Estimates from a network trained on simulations for materials that may not exist (not simulated directly)

[ML-HSE06] Mg2FeO4 (Pnma), (100) surface, from the bulk band edges: ionization energy = 6.34 eV
[ML-r2SCAN+rVV10] P2 Si1(041) surface (Pbam, #55), from the bulk band edges: ionization energy = 5.66 eV
[ML-HSE06] Gd6 O12 U1(0001) surface (R-3, #148), from the bulk band edges: ionization energy = 6.78 eV
[ML-r2SCAN+rVV10] CsLuGeSe3 (P21/m), (10-1) surface, from the bulk band edges: ionization energy = 3.92 eV
[ML-r²SCAN] Ga1 P1(110) surface (F-43m, #216), from the bulk band edges: ionization energy = 5.49 eV
[ML-HSE06] Bi1 La1 Na1 O4 Rb1(10-1) surface (Pm, #6), from the bulk band edges: ionization energy = 4.49 eV
[ML-r²SCAN] C1 Ge1 N2 O4 Pr2(1-21) surface (P-1, #2), from the bulk band edges (remark: 4f levels left out): ionization energy = 6.01 eV
[ML-r²SCAN] In2 Mo1 O6(100) surface (P42/mnm, #136), from the bulk band edges: ionization energy = 7.97 eV
[ML-r2SCAN+U] Cs1 Cu1 Ni2 O7 Sr4(001) surface (Cmc21, #36), from the bulk band edges: ionization energy = 2.63 eV
[ML-HSE06] Ba1 Cu1 Sb1 Te3(11-1) surface (P21/m, #11), from the bulk band edges: ionization energy = 4.55 eV
[ML-r²SCAN] KNaPd2Rh2O8 (P-31c), (11-24) surface, from the bulk band edges: ionization energy = 4.89 eV
[ML-r2SCAN+rVV10] ThAlGe2P (R-3), (31-42) surface, from the bulk band edges: ionization energy = 4.51 eV
[ML-HSE06] CuS (P21/c), (001) surface, from the bulk band edges: ionization energy = 5.84 eV
[ML-HSE06] C2 Mg1 O4(100) surface (P21/c, #14), from the bulk band edges: ionization energy = 8.82 eV
[ML-r²SCAN] Ag2 Ba1 F6 Hg1(010) surface (Cmmm, #65), from the bulk band edges: ionization energy = 6.02 eV
[ML-r2SCAN+U] GaCrF6 (R-3), (0001) surface, from the bulk band edges: ionization energy = 9.50 eV
[ML-r2SCAN+rVV10] Ga2 Se4 Tl1(001) surface (Cccm, #66), from the bulk band edges: ionization energy = 5.34 eV
[ML-r²SCAN] Bi1 Ca2 O6 V1(100) surface (Pnma, #62), from the bulk band edges: ionization energy = 6.73 eV
[ML-HSE06] Cd1 Hg2 Mg1 Te4(102) surface (I-42m, #121), from the bulk band edges: ionization energy = 5.68 eV
[ML-r²SCAN] Ga2 O21 Ta8(001) surface (P-421m, #113), from the bulk band edges: ionization energy = 5.92 eV
[ML-HSE06] C8H5NO8U(001) surface (C2/c, #15), from the bulk band edges: ionization energy = 7.69 eV
[ML-HSE06] Bi1 Ge1 K1 O4(001) surface (P21/m, #11), from the bulk band edges: ionization energy = 5.36 eV
[ML-r²SCAN] Cu2 S4 Si1 Te1(110) surface (Pmn21, #31), from the bulk band edges: ionization energy = 5.04 eV
[ML-r2SCAN+rVV10] P3 Rb5 Sn1(001) surface (Pnma, #62), from the bulk band edges: ionization energy = 2.15 eV